Estimates, from a fitted model

Each compound, then its ML-estimated band gap [electronvolts]
Ba4Sb6O3.8S15.2 is 2.36
Sr9B2N8 is 1.65
C2/m HoTeO4Cl is 3.73
GdGa3Tl4O12 is 2.45
Al0.94In0.06As is 2.24
K0.7Na0.3ScS2O6 is 5.50
ClH3(SbO3)2 is 3.67
BaSr2WO6 is 3.67